Estimated by a model fitted to DFT

α-GaN, substitutional arsenic on the nitrogen sublattice next to interstitial oxygen by ML-predicted HSE06 => binding energy (Fermi level at the conduction band's bottom) 0.2 eV
In0.5Ga0.5As, with In and Ga in alternate (001) planes (the real alloy is mostly random), Te_As-Ti_Ga pair by estimated HSE06 => complex binding energy with E_F at mid-gap -0.34 eV
bulk 2H-MoS2, single Mo vacancy in the first coordination shell of substitutional Ca on the Mo site by estimated HSE06 => binding energy (positive if they attract) (Ca_Mo(0) + v_Mo(0) → Ca_Mo–v_Mo(0)) 2.41 eV
fluorite CeO2, Cu interstitial as a nearest neighbour of F substituting for O by surrogate HSE06 => binding energy (attraction positive) for F_O(+1) + Cu_i(+2) → F_O–Cu_i(+3) -0.13 eV
bixbyite In2O3, one Zn atom in place of a host In atom adjacent to Be at a site normally held by In by ML-HSE06 => binding energy associated with Be_In(+1) + Zn_In(0) → Be_In–Zn_In(+1) 1.13 eV
c-Si, Ag on Si's site next to Se on Si's site by surrogate HSE06 => pair binding energy at total charge -1 2.07 eV
α-quartz SiO2, B-on-Si substitution paired with Be at a site normally held by Si at nearest-neighbour distance by ML-HSE06 => neutral complex dissociation energy 1.76 eV
monoclinic HfO2, Ti on Hf's site next to interstitial Cu by estimated HSE06 => energy gain upon Ti_Hf(-1) + Cu_i(0) → Ti_Hf–Cu_i(-1) 0.85 eV
zircon, ZrSiO4, complex of tantalum at a zirconium site and a Zn_Zr substitution by ML-predicted HSE06 => pair binding energy (Ta_Zr(+1) + Zn_Zr(-2) → Ta_Zr–Zn_Zr(-1)) 0.72 eV
bulk 2H-WS2, C at a site normally held by S adjacent to Sn substituting for W by ML-predicted HSE06 => binding energy of the complex formed via C_S(0) + Sn_W(-1) → C_S–Sn_W(-1) 0.5 eV
h-BN in P63/mmc, Ti substituting for B next to one Ta atom in place of a host B atom by ML-predicted HSE06 => complex binding energy for total charge +1 1.26 eV
Ge-I, extra, interstitial Mn atom beside a Si_Ge substitution by ML-estimated HSE06 => binding energy associated with Si_Ge(0) + Mn_i(0) → Si_Ge–Mn_i(0) 0.13 eV